# Learned estimates of DFT results (not first-principles results)

tetragonal TiAl<sub>3</sub>(112) grown on tetragonal SrWO<sub>4</sub>(112) was studied in ML-r2SCAN+rVV10 (remark: this method failed a lab check), where its ideal work of separation equals 1.0 J/m2. tetragonal Hf<sub>2</sub>Si(001) grown on hexagonal Mg(10-10) was studied in ML-r2SCAN+rVV10 (remark: this method failed a lab check), where its ideal work of separation equals 2.6 J/m2. Within ML-r2SCAN+rVV10, 4H SiC(10-10) grown on cubic TaC(100) (remark: this method failed a lab check) is found to have an ideal work of separation of 2.5 J/m2. P63/mmc Zr(0001) on P63/mmc CrSb(10-10) was studied in ML-r2SCAN+rVV10 (remark: this method failed a lab check), where its ideal work of separation equals 2.9 J/m2.